Rough figures, taken from calculations and perturbed at random

Task: estimate the approximate hybrid DFT (HSE06) result for C on O's site next to Cl on O's site in α-Al2O3 [R-3c].
Answer: binding energy (energy cost of separating the pair) for C_O^{-1} + Cl_O^{+1} → (C_O–Cl_O)^{0} 1.32 eV

Q: What does approximate hybrid DFT (HSE06) give for the Y_Hf-F_O associate in monoclinic hafnia [P2_1/c, no. 14]?
A: The binding energy (energy cost of separating the pair) for F_O^{+1} + Y_Hf^{-1} → (F_O–Y_Hf)^{0} is 0.96 eV.

Q: What does approximate hybrid DFT (HSE06) give for the C_Si-C_Si associate in 3C-silicon carbide [F-43m, no. 216]?
A: The binding energy (energy cost of separating the pair) for neutral pair from neutral constituents is -0.06 eV.

Task: estimate the approximate hybrid DFT (HSE06) result for the Sn_Ga-C_O associate in beta-gallium(III) oxide [C2/m, no. 12].
Answer: binding energy (energy cost of separating the pair) for neutral pair from neutral constituents 1.31 eV

Q: What does approximate hybrid DFT (HSE06) give for the Zn_Ga-As_N associate in wurtzite gallium nitride [P6_3mc, no. 186] (remark: As_N–Zn_Ga can rearrange into a lower defect)?
A: The binding energy (energy cost of separating the pair) for As_N^{0} + Zn_Ga^{-1} → (As_N–Zn_Ga)^{-1} is -0.1 eV.

Q: What does approximate hybrid DFT (HSE06) give for Sn on Si's site next to interstitial K in alpha-quartz SiO2 [P3221]?
A: The binding energy (energy cost of separating the pair) for Sn_Si^{0} + K_i^{+1} → (Sn_Si–K_i)^{+1} is 0.27 eV.

Q: What does approximate hybrid DFT (HSE06) give for the C_N-Be_B associate in h-boron nitride [P6_3/mmc, no. 194]?
A: The binding energy (energy cost of separating the pair) for Be_B^{0} + C_N^{+1} → (Be_B–C_N)^{+1} is 0.49 eV.

Task: estimate the approximate hybrid DFT (HSE06) result for Si on Ga's site next to Sn on Ga's site in InGaZnO4 [P2/m] (an ordered alloy).
Answer: binding energy (energy cost of separating the pair) for Si_Ga^{+1} + Sn_Ga^{+1} → (Si_Ga–Sn_Ga)^{+2} -0.66 eV